Surrogate-model predictions for possibly hypothetical materials (not calculations)

When Ra2PtO3 (space group Immm) is calculated with ML-r²SCAN+SOC, the conduction spin splitting is 0.0 meV.

When Ca2 Mg2 Mo3 O20 Ra4 Te2 (space group No. 225) is calculated with ML-r²SCAN+SOC, the conduction spin splitting is 0.0 meV.

We ran ML-r²SCAN+SOC on NASICON-type NaZr2(PO4)3 and found that its conduction spin splitting is 0.0 meV.

We ran ML-r²SCAN+SOC on Ag1 Ba2 F27 Rb3 Sc6 (space group No. 4) and found that its conduction spin splitting is 0.1 meV.

When C14H12B2O4 (space group No. 14) is calculated with ML-r²SCAN+SOC, the conduction spin splitting is 0.0 meV.

When Mg3US6 (space group R-3c) is calculated with ML-r²SCAN+SOC, the conduction spin splitting is 0.0 meV.

When Al2 K2 O13 Si1 Sn3 (space group No. 2) is calculated with ML-r²SCAN+SOC, the conduction spin splitting is 0.0 meV.

When C14H10N4O3 (space group No. 2) is calculated with ML-r²SCAN+SOC, the conduction spin splitting is 0.0 meV.

We ran ML-r²SCAN+SOC on FrKAg2Br4 (space group P21) and found that its conduction spin splitting is 0.0 meV.

When F6 Lu1 Na1 Sr1 (space group No. 143) is calculated with ML-r²SCAN+SOC, the conduction spin splitting is 0.0 meV.

We ran ML-r²SCAN+SOC on Ba2P2Se6 (space group R-3) and found that its conduction spin splitting is 0.0 meV.

We ran ML-r²SCAN+SOC on Ba1 Ge1 Se2 (space group No. 1) and found that its conduction spin splitting is 12.5 meV.

When Cd3 La2 N4 (space group No. 12) is calculated with ML-r²SCAN+SOC, the conduction spin splitting is 0.0 meV.

When Ta2O5 (space group P2/m) is calculated with ML-r²SCAN+SOC, the conduction spin splitting is 0.0 meV.

When LiTlIn2Br4 (space group P2/m) is calculated with ML-r²SCAN+SOC, the conduction spin splitting is 0.0 meV.

We ran ML-r²SCAN+SOC on K2 Re3 Se6 (space group No. 15) and found that its conduction spin splitting is 0.0 meV.

We ran ML-r²SCAN+SOC on Br3 Si1 (space group No. 148) and found that its conduction spin splitting is 0.0 meV.

When Bi2PdS4 (space group I4/mmm) is calculated with ML-r²SCAN+SOC, the conduction spin splitting is 0.0 meV.

We ran ML-r²SCAN+SOC on Tl4Ge5O12 (space group C2/c) and found that its conduction spin splitting is 0.0 meV.

We ran ML-r²SCAN+SOC on C15H15NO3S (space group No. 2) and found that its conduction spin splitting is 0.0 meV.

When Ag1 Cd1 Rb1 S2 (space group No. 13) is calculated with ML-r²SCAN+SOC, the conduction spin splitting is 0.0 meV.

We ran ML-r²SCAN+SOC on Ag2 Co1 Cs1 F5 (space group No. 71) and found that its conduction spin splitting is 0.0 meV.

When As2 Cs2 O7 Rb2 (space group No. 12) is calculated with ML-r²SCAN+SOC, the conduction spin splitting is 0.0 meV.

We ran ML-r²SCAN+SOC on As4 Ge2 Se18 Si3 (space group No. 135) and found that its conduction spin splitting is 0.0 meV.